Surrogate-model predictions

## trigonal AlPO$_4$(0001) with a trigonal GaAsO$_4$(0001) overlayer
surrogate r2SCAN+rVV10 results
separation work: 2.32 J/m²

## layered antiperovskite Na$_4$OI$_2$(001) with a hexagonal Re(10$\bar{1}$0) overlayer
surrogate r2SCAN+rVV10 results
remark: this method failed a lab check: work of separation
separation work: 0.69 J/m²

## R-3m PdCoO2(0001) on P63/mmc Cr2AlC(0001)
surrogate r2SCAN+rVV10 results
separation work: 6.7 J/m²

## AlB2-type ThNi$_2$(0001) with a cubic Mo$_3$Ga(111) overlayer
surrogate r2SCAN+rVV10 results
separation work: 5.16 J/m²

## hexagonal Nd$_2$O$_3$(01$\bar{1}$1) with a CrB-type TaB(111) overlayer
surrogate r2SCAN+rVV10 results
remark: this method failed a lab check: work of separation
separation work: 1.9 J/m²

## orthorhombic ZnSb(100) with an orthorhombic YGe$_3$(010) overlayer
surrogate r2SCAN+rVV10 results
remark: this method failed a lab check: work of separation
separation work: 1.45 J/m²

## cubic KHgF$_3$(110) with an orthorhombic Pt$_2$Ge$_3$(100) overlayer
surrogate r2SCAN+rVV10 results
remark: this method failed a lab check: work of separation
separation work: 2.02 J/m²

## cubic HfPdSn(100) with a SiC(110) (F$\bar{4}$3m) overlayer
surrogate r2SCAN+rVV10 results
separation work: 2.4 J/m²